Surrogate-model predictions for known or invented materials (not simulated directly)

| Formula | Symmetry | Theory | G-modulus [GPa] |
|---|---|---|---|
| LaSrI | No. 129 | ML-r2SCAN | 14.7 |
| Pd9Pt3Rh10 | No. 71 | ML-r2SCAN | 93 |